Crystal & Space group & Case & Theory & Remark & Result \\
\hline
rhombohedral Be₆Sr₂SeO₇ & R32, rhombohedral & - & ML-r²SCAN & - & mean lattice thermal conductivity with one isotope of each element at 300 K by the Boltzmann equation in r2SCAN 6.7 W/(m K) \\
hexagonal Au₃Ag₂K & P6/mmm, hexagonal & - & ML-r²SCAN & - & phonon-limited resistivity at 300 K 9.1 μΩ cm \\
Ge/MgS₀.₃₁₂₅Se₀.₅₆₂₅Te₀.₁₂₅ heterojunction on Si₀.₉₆₈₇₅Ge₀.₀₃₁₂₅(001) & - & - & ML-HSE06+SOC & this method failed a lab check & hole barrier from the first layer into the second 1.90 eV \\
orthorhombic PdNa₂Se₂ & Cmc2₁, orthorhombic & aluminum-for-sodium substitution (Al_Na) & ML-r²SCAN with HSE06 band edges & further charges may be stable & transition level above valence band (0/-1) 1.68 eV \\
amorphous Al59Si25Zr16 oxide & - & - & ML-r²SCAN+rVV10 & a learned potential made the glass & formation energy -3.20 eV/atom \\
Au alloyed with Be (T = 450 K) & - & - & ML-r²SCAN & - & free energy of segregation to grain boundaries -0.52 eV \\
Pnma PbBr2(001) on P63/mmc Ti2AlC(0001) & - & - & ML-r²SCAN+rVV10 & this method failed a lab check & work of separation 2.38 J/m² \\
KCl(100) (Fm3̄m)/TlErS₂(0001) (R3̄m) stack & - & - & ML-r²SCAN+rVV10 & this method failed a lab check & work of separation 0.16 J/m² \\
monoclinic Mo₃K₄O₈ & C2, monoclinic & (102) surface plane & ML-r²SCAN+U+rVV10 & - & ionization energy 2.72 eV \\
orthorhombic Sc₉Ge₆MoPd₃N₃ & Cmcm, orthorhombic & - & ML-r²SCAN & - & shear modulus 74 GPa \\
monoclinic Pr₄B₄O₁₁F₂ & C2/c, monoclinic & - & ML-HSE & 4f levels left out & predicted band gap 6.90 eV \\
monoclinic GaScCl₄ & C2/c, monoclinic & vacancy on the chlorine sublattice (V_Cl) & ML-DD-RSH-CAM & further charges may be stable & transition level above valence band (+1/0) 2.86 eV \\
rhombohedral Hg₂Pd₃Mg₃ & R3m, rhombohedral & - & ML-r²SCAN & - & shear modulus 23.5 GPa \\
trigonal OsMgSrO₆ & P3̄1c, trigonal & - & ML-HSE & - & predicted band gap 2.33 eV \\
Fm-3m Al(111) on Pca21 ZrO2(210) & - & - & ML-r²SCAN+rVV10 with HSE06 band edges & this method failed a lab check & electron barrier 1.19 eV \\
monoclinic Sc₂Hf₄Cs₂O₉ & C2/m, monoclinic & (101̄) surface plane & ML-r²SCAN+rVV10 & - & surface energy 0.63 J/m2 \\
film of PtCoO₂(0001) (R3̄m) on RuS₂(100) (Pa3̄) & - & - & ML-r²SCAN+rVV10 with HSE06 band edges & this method failed a lab check & electron barrier 0.21 eV \\
Bi₂O₂Se(103) (I4/mmm) on a NaF(100) (Fm3̄m) substrate & - & - & ML-r²SCAN+rVV10 with HSE06 band edges & - & valence offset (film less substrate) 3.92 eV \\
monoclinic In₂C₂O₇ & C2/m, monoclinic & (100) surface plane & ML-RPBE & - & adsorption energy of S by RPBE 1.34 eV \\
amorphous Si41Al38Ta21 oxynitride with 34% N & - & - & an ML model of a learned potential & - & density 4.15 g/cm³ \\
amorphous La50Zr29Hf21 oxynitride with 5% N & - & - & ML-r²SCAN+rVV10 & a learned potential made the glass & formation energy -3.62 eV/atom \\
Ti₃AlC₂ contact on InP(001) & - & - & ML-r²SCAN with HSE06 band edges & this method failed a lab check & electron barrier 0.20 eV \\
tetragonal PtRhMg₄ & I422, tetragonal & (001) surface plane & an ML model of the study of adsorption in HSE06 (starting from r²SCAN's structures) & - & adsorption energy of OH by HSE06 -1.41 eV \\
Ag₂ZnSnS₄(110) (I4̄2m) on a NdAlO₃(112̄0) (R3̄c) substrate & - & - & ML-r²SCAN+rVV10 with HSE06 band edges & 4f levels left out & valence offset (film less substrate) 2.14 eV \\
W₀.₉₅Y₀.₀₅O₂.₉₂₅ glass & - & - & ML-r²SCAN+rVV10 & a learned potential made the glass & Young's modulus 38.6 GPa \\
orthorhombic Sn₇Ni₄ZnLa₃Sr₄ & Pmm2, orthorhombic & - & ML-r²SCAN & - & bulk modulus 56 GPa \\
monoclinic Ba₃Si₆S₆N₂O₆ & P2₁, monoclinic & (101̄) surface plane & ML-r²SCAN & - & surface energy 0.68 J/m2 \\
triclinic In₂SrSi₃O₁₀ & P1̄, triclinic & - & ML-r²SCAN & without LO-TO splitting & top optical phonon 1076 cm-1 \\
Fm-3m NaI(100) on Fm-3m CaF2(111) & - & - & ML-r²SCAN+rVV10 & this method failed a lab check & work of separation 0.27 J/m² \\
monoclinic MgB₂O₃F₂ & P2₁, monoclinic & (101̄) surface plane & ML-r²SCAN & - & ionization energy 8.05 eV \\
rhombohedral Al₄IrNiAg₂ & R3̄m, rhombohedral & neutral vacancy on the nickel sublattice (V_Ni), Ni-rich & ML-r²SCAN & - & defect formation energy 1.16 eV \\
bilayer of Nb₄Ni₂PdSe₁₂ & - & - & ML-r²SCAN+rVV10 & this method failed a lab check & work of separation 0.347 J/m² \\